Surrogate-model predictions

compound & space group & case & method & result \\
\hline
carbon & Fd-3m, No. 227 & Mn-P pair (Mn(i)–P(C)) & estimated HSE06 & binding energy (positive if they attract) (Fermi level at the conduction band's bottom) 2.22 eV \\
4H-SiC & P63mc & Lu on Si's site next to Te on C's site & estimated HSE06 & binding energy (positive if they attract) (between neutral defects) 2.59 eV \\
HfO2 & Pca21 & In on Hf's site next to Zr on Hf's site & ML-HSE06 & binding energy (positive if they attract) (In_Hf(+1) + Zr_Hf(0) → In_Hf–Zr_Hf(+1)) 0 eV \\
α-quartz silica & P3221, No. 154 & Li-As pair (LiSi–AsSi) & ML-HSE06 & binding energy (positive if they attract) (As_Si(+1) + Li_Si(-1) → As_Si–Li_Si(0)) 2.07 eV \\